Formula; Space group; Functional; Birefringence at long wavelengths
NaBiCd2F8; I4/mmm; ML-r2SCAN shifted to the HSE06 gap; 0.007
monoclinic FeV2S6; No. 8; ML-r2SCAN+rVV10 shifted to the HSE06 gap; 1.1